# Values estimated by a neural network for real and hypothetical materials

* copper indium oxide (CuInO2) (R-3m), hydrogen at an interstitial site (H_i), in the growth regime where the defect forms most readily: ML-r²SCAN with HSE06 band edges (remark: further charges may be stable) midgap formation energy 1.46 eV
* Cu2 Hg3 S4 (P21/c), mercury on the sulfur site (Hg_S), in the growth regime where the defect forms most readily: ML-r²SCAN with HSE06 band edges (remark: further charges may be stable) midgap formation energy 1.27 eV
* Be1 Se4 Zn3 (P-43m), antimony replacing selenium (Sb_Se), in the growth regime where the defect forms most readily: ML-r²SCAN with HSE06 band edges (remark: further charges may be stable) midgap formation energy 1.13 eV
* Cs1 Rb1 S8 Sc4 Tl2 (I41/a), magnesium replacing scandium (Mg_Sc), in the growth regime where the defect forms most readily: ML-r²SCAN with HSE06 band edges (remark: further charges may be stable) midgap formation energy -0.05 eV
* Dy2 O5 Ra2 (Ima2), vacancy on the oxygen sublattice (V_O), in the growth regime where the defect forms most readily: ML-r²SCAN with HSE06 band edges (remark: further charges may be stable) midgap formation energy -1.16 eV
* sodalite-type Mg4P6N12S, fluorine replacing sulfur (F_S), in the growth regime where the defect forms most readily: ML-r²SCAN with HSE06 band edges (remark: further charges may be stable) midgap formation energy 0.74 eV
* Zn4O2NF (I-4), F on Zn's site, in the growth that favours it most: ML-r²SCAN with HSE06 band edges (remark: further charges may be stable) midgap formation energy 3.80 eV
* Ga3 N4 Sc1 (Cm), niobium at an interstitial site (Nb_i): an ML model of the study of a defect (r²SCAN, against HSE06's band edges) (remark: further charges may be stable) ΔE_f of the defect at midgap under optimal growth conditions for its formation 3.94 eV
* TeH6C10Se (P21212), zinc replacing tellurium (Zn_Te): an ML model of the study of a defect (r²SCAN, against HSE06's band edges) (remark: further charges may be stable) ΔE_f of the defect at midgap under optimal growth conditions for its formation 2.78 eV
* zinc silicate (Zn2SiO4) (Pbca), nickel at an interstitial site (Ni_i): an ML model of the study of a defect (r²SCAN, against HSE06's band edges) (remark: further charges may be stable) ΔE_f of the defect at midgap under optimal growth conditions for its formation 1.38 eV
* Bi2 Ca2 O1 Ra2 (I4/mmm), calcium interstitial (Ca_i), in the growth regime where the defect forms most readily: ML-r²SCAN with HSE06 band edges (remark: further charges may be stable) midgap formation energy 1.17 eV
* Ca4 Ge1 N4 (P21/c), hydrogen at an interstitial site (H_i): an ML model of the study of a defect (r²SCAN, against HSE06's band edges) (remark: further charges may be stable) ΔE_f of the defect at midgap under optimal growth conditions for its formation 0.18 eV
* Cu1 I3 Li2 (Cmc21), tellurium replacing iodine (Te_I): an ML model of the study of a defect (r²SCAN+rVV10, against HSE06's band edges) (remark: further charges may be stable) ΔE_f of the defect at midgap under optimal growth conditions for its formation 0.63 eV
* Au6 Hg3 S12 Sb4 (R3), hydrogen at an interstitial site (H_i), in the growth regime where the defect forms most readily: ML-r²SCAN with HSE06 band edges (remark: further charges may be stable) midgap formation energy 1.00 eV
* ZnSnP2 (I-42d), Tl on Zn's site: an ML model of the study of a defect (r²SCAN, against HSE06's band edges) (remark: further charges may be stable) ΔE_f of the defect at midgap under optimal growth conditions for its formation 0.66 eV
* Mg1 Te4 Zn3 (I-42m), vacancy on the tellurium sublattice (V_Te), in the growth regime where the defect forms most readily: ML-r²SCAN+rVV10 with HSE06 band edges (remark: further charges may be stable) midgap formation energy 2.52 eV